Estimates from a network trained on simulations (not first-principles results):

Ga2ZrO5 in Cmcm, Ga on Zr's site, in the growth that favours it most by ML-r2SCAN with HSE06 band edges (remark: further charges may be stable) -> E_f(q = -1, E_F = E_VBM) 3.12 eV